| Crystal | Method | Remark | n-type Schottky barrier [eV] |
|---|---|---|---|
| HfS₂ monolayer contacted by Co (101̄0) | ML-r²SCAN+rVV10 with HSE06 band edges | this method failed a lab check | 0.37 |
| ZrSe₂ monolayer contacted by Pt₃Sn (111) | ML-r²SCAN+rVV10 with HSE06 band edges | this method failed a lab check | 0.33 |
| WS₂ monolayer contacted by NbSe₂ | ML-r²SCAN+rVV10 with HSE06 band edges | this method failed a lab check | 1.75 |
| ZrNCl monolayer contacted by Ag (111) | ML-r²SCAN+rVV10 with HSE06 band edges | this method failed a lab check | 0.12 |
| MoSi₂N₄ monolayer contacted by Sb (0001) | ML-r²SCAN+rVV10 with HSE06 band edges | this method failed a lab check | 0.59 |
| monolayer HfS2 on Ru(11-20) | ML-r²SCAN+rVV10 with HSE06 band edges | this method failed a lab check | 0.63 |
| monolayer ZrS3 on Cu(110) | ML-r²SCAN+rVV10 with HSE06 band edges | this method failed a lab check | 0.22 |
| GaTe monolayer contacted by NiTe₂ | ML-r²SCAN+rVV10 with HSE06 band edges | this method failed a lab check | 0.92 |
| monolayer arsenene on Au(110) | ML-r²SCAN+rVV10 with HSE06 band edges | this method failed a lab check | 0.65 |
| GaSe monolayer contacted by Os (0001) | ML-r²SCAN+rVV10 with HSE06 band edges | this method failed a lab check | 0.87 |
| BiOI monolayer contacted by 1T-TaSe₂ | ML-r²SCAN+rVV10 with HSE06 band edges | this method failed a lab check | 0.20 |
| monolayer WSi2N4 on Nb2CS2 | ML-r²SCAN+rVV10 with HSE06 band edges | this method failed a lab check | 2.37 |
| BiOCl monolayer contacted by Ir (100) | ML-r²SCAN+rVV10 with HSE06 band edges | this method failed a lab check | -0.01 |
| monolayer ZrSe3 on Sb(0001) | ML-r²SCAN+rVV10 with HSE06 band edges | this method failed a lab check | 0.40 |
| monolayer HfSe2 on Ir(111) | ML-r²SCAN+rVV10 with HSE06 band edges | this method failed a lab check | 0.43 |
| PbI₂ monolayer contacted by 1T-TaSe₂ | ML-r²SCAN+rVV10 with HSE06 band edges | this method failed a lab check | 0.73 |
| α-In₂Se₃ monolayer (octahedral In down) contacted by VSe₂ | ML-r²SCAN+rVV10 with HSE06 band edges | this method failed a lab check | -0.03 |
| MoSSe monolayer (Se side down) contacted by Mg (101̄0) | ML-r²SCAN+rVV10 with HSE06 band edges | this method failed a lab check | 0.55 |
| WSSe monolayer (Se side down) contacted by RuAl (110) | ML-r²SCAN+rVV10 with HSE06 band edges | this method failed a lab check | 1.00 |
| ZrS₃ monolayer contacted by ZrTe₂ | ML-r²SCAN+rVV10 with HSE06 band edges | this method failed a lab check | 0.36 |
| Bi₂Te₃ monolayer contacted by In (001) | ML-r²SCAN+rVV10 with HSE06 band edges | this method failed a lab check | -0.75 |
| monolayer PtTe2 on HfN(100) | ML-r²SCAN+rVV10 with HSE06 band edges | this method failed a lab check | 0.69 |
| BiOBr monolayer contacted by Bi (011̄2) | ML-r²SCAN+rVV10 with HSE06 band edges | this method failed a lab check | -0.34 |
| WSi₂N₄ monolayer contacted by TiSe₂ | ML-r²SCAN+rVV10 with HSE06 band edges | this method failed a lab check | 2.32 |